amorphous Si48Nb21La16Al15 oxynitride with 28% N / ML-r2SCAN+rVV10 (remark: a learned potential made the glass) / density 4.03 g/cm³
Ag₂S (Fm3̄m) / ML-r2SCAN0 / static dielectric constant 10.5
KCdSb (P4/nmm), (001) surface / ML-r2SCAN+rVV10 / work function 2.05 eV
MnNaP₄O₁₂ (C2/m) / ML-r2SCAN+U and HSE06 / electronic permittivity 2.50